Estimates, from a fitted model

Columns: ML-estimated bulk modulus [GPa]; ML-estimated enthalpy of formation [eV/atom]
F9 Re1 Sr1, 25.1, -2.70
scandium(III) iodide, 13.9, -1.40
FeTe0.4Se0.6, 34.0, -0.27
Mn1 Ni1 O2, 165, -1.66
O2 Tm1, 180, -3.43
Cs1 Fe1 O4 Pt1, 53, -1.34
Eu1 Mg6, 32.0, -0.09
Cu4 Fe1 In1 O7, 148, -1.15